Machine-learning estimates, not calculations

With ML-predicted r²SCAN+rVV10, we obtain for a Fd$\bar{3}$m YNi$_{2}$ (111)/Pm$\bar{3}$m LuMg (111) stack an ideal work of separation (W$_{sep}$) of 3.53 J/m². Calculations on P42/mnm MgH2(100) on Pbcn CaB2O4(001) with ML-predicted r²SCAN+rVV10 yield an ideal work of separation (W$_{sep}$) of 0.42 J/m². Calculations on a P4/mbm Mo$_{3}$B$_{2}$ (100)/R$\bar{3}$m CuGaO$_{2}$ (01$\bar{1}$2) stack with ML-predicted r²SCAN+rVV10 (remark: this method failed a lab check: work of separation) yield an ideal work of separation (W$_{sep}$) of 1.83 J/m². With ML-predicted r²SCAN+rVV10, we obtain for P63/mcm Zr5Si3(0001) on P6/mmm NbAu2(11-20) an ideal work of separation (W$_{sep}$) of 3.56 J/m². With ML-predicted r²SCAN+rVV10, we obtain for a Fm$\bar{3}$m Ir (100)/R$\bar{3}$m NaLuS$_{2}$ (10$\bar{1}$4) stack (remark: this method failed a lab check: work of separation) an ideal work of separation (W$_{sep}$) of 1.77 J/m². With ML-predicted r²SCAN+rVV10, we obtain for Pbcn BiVO4(001) on R-3m RbSmSe2(10-14) an ideal work of separation (W$_{sep}$) of 0.66 J/m². Calculations on Im-3m Nb(111) on R-3m RbLuS2(10-14) with ML-predicted r²SCAN+rVV10 (remark: this method failed a lab check: work of separation) yield an ideal work of separation (W$_{sep}$) of 1.36 J/m². Calculations on a Pmc2$_{1}$ AlGaN$_{2}$ (010) [wurtzite (10-10)]/Cmcm CaPtO$_{3}$ (010) stack with ML-predicted r²SCAN+rVV10 yield an ideal work of separation (W$_{sep}$) of 1.21 J/m². Calculations on the Li (110)–Zr-terminated 211 MAX-structured Zr$_{2}$SnC (0001) interface with ML-predicted r²SCAN+rVV10 (remark: this method has passed no lab check, and failed one on pairs that react) yield a separation work of 1.95 J/m². Calculations on a P6$_{3}$/mmc Hf$_{2}$S (0001)/Ibam SiSe$_{2}$ (110) stack with ML-predicted r²SCAN+rVV10 (remark: this method failed a lab check: work of separation) yield an ideal work of separation (W$_{sep}$) of 2.14 J/m². Calculations on a P4/mbm Hf$_{3}$Si$_{2}$ (100)/Pm$\bar{3}$m Ni$_{3}$Ge (100) stack with ML-predicted r²SCAN+rVV10 yield an ideal work of separation (W$_{sep}$) of 5.21 J/m². Calculations on Pnnm Pd2B(101) on P63/mmc Ta4AlC3(0001) with ML-predicted r²SCAN+rVV10 yield an ideal work of separation (W$_{sep}$) of 4.45 J/m². With ML-predicted r²SCAN+rVV10, we obtain for a Fm$\bar{3}$m YB$_{12}$ (100)/P6/mmm YGa$_{2}$ (10$\bar{1}$1) stack an ideal work of separation (W$_{sep}$) of 2.65 J/m². Calculations on the Y (0001)–WC-terminated ζ-Fe2N-structured W$_{2}$C (110) interface with ML-predicted r²SCAN+rVV10 (remark: this method has passed no lab check, and failed one on pairs that react) yield a separation work of 4.05 J/m². Calculations on an I4/mcm Hf$_{2}$Si (001)/Pbcn AlTaO$_{4}$ (010) stack with ML-predicted r²SCAN+rVV10 (remark: this method failed a lab check: work of separation) yield an ideal work of separation (W$_{sep}$) of 2.45 J/m². With ML-predicted r²SCAN+rVV10, we obtain for a P2$_{1}$/m HfTe$_{3}$ (001)/F$\bar{4}$3m GaAs (100) stack (remark: this method failed a lab check: work of separation) an ideal work of separation (W$_{sep}$) of 0.46 J/m².